# Machine-learning estimates for possibly hypothetical materials (not calculations)

Formula & Space group & Theory & Second-order elastic constant C44 [GPa] \\
\hline
orthorhombic ScCoAl3 & #62 & ML-r²SCAN & 75.4 \\
cubic Ta2SiS7 & #205 & ML-r²SCAN & 29.7 \\
monoclinic Cr3Au4Pd2 & #12 & ML-r²SCAN & 63.8 \\
triclinic Sr2CoAgO6 & #2 & ML-r2SCAN+U & 34.2 \\